Estimated by a model fitted to DFT

According to surrogate r2SCAN+rVV10, SrN₆ (011) [Fddd]/CoCr₂O₄ (110) [Fd3̄m] has a work of separation of 1.21 J/m². At the surrogate r2SCAN+rVV10 level, ScSi (010) [Cmcm]/K₂SiF₆ (110) [Fm3̄m] (remark: this method failed a lab check: work of separation) shows a work of separation of 0.44 J/m². According to surrogate r2SCAN+rVV10, P63/mmc Hf(0001) on P63/mmc Pm(0001) has a work of separation of 2.74 J/m². According to surrogate r2SCAN+rVV10, P4/nmm SnO(001) on Fm-3m TmN(100) has a work of separation of 0.53 J/m². At the surrogate r2SCAN+rVV10 level, P63/mmc ZrNi3(0001) on Pm-3m Cu3Au(111) shows a work of separation of 3.9 J/m². At the surrogate r2SCAN+rVV10 level, PtTe (0001) [R3̄m]/Co (111) [Fm3̄m] shows a work of separation of 1.96 J/m². At the surrogate r2SCAN+rVV10 level, SrTiO₃ (110) [Pm3̄m]/CdTe (110) [F4̄3m] shows a work of separation of 0.39 J/m². At the surrogate r2SCAN+rVV10 level, ZrNi₃ (0001) [P6₃/mmc]/Nb₄AlC₃ (0001) [P6₃/mmc] shows a work of separation of 4.52 J/m². At the surrogate r2SCAN+rVV10 level, Ti₃AlC₂ (0001) [P6₃/mmc]/NiAl (111) [Pm3̄m] shows a work of separation of 4.29 J/m². According to surrogate r2SCAN+rVV10, Ba₃In₂O₆ (001) [I4/mmm]/BiOF (001) [P4/nmm] has a work of separation of 0.55 J/m². At the surrogate r2SCAN+rVV10 level, PbS (100) [Fm3̄m]/InN (112̄0) [P6₃mc] shows a work of separation of 1.75 J/m². According to surrogate r2SCAN+rVV10, ZnAs (001) [Pbca]/SrGeO₃ (111̄) [C2/c] has a work of separation of 0.61 J/m². According to surrogate r2SCAN+rVV10, FeAs₂ (010) [Pnnm]/MnO₂ (101) [P4₂/mnm] has a work of separation of 1.46 J/m². According to surrogate r2SCAN+rVV10, YB₄ (001) [P4/mbm]/Th (100) [Fm3̄m] has a work of separation of 5.33 J/m². At the surrogate r2SCAN+rVV10 level, Pt(001) on Al-ended V2AlC(0001) (211 MAX structure) (remark: this method has passed no lab check, and failed one on pairs that react) shows a work of separation of 5.44 J/m². At the surrogate r2SCAN+rVV10 level, MgF₂ (100) [P4₂/mnm]/Rb₂CaH₄ (001) [I4/mmm] shows a work of separation of 0.29 J/m².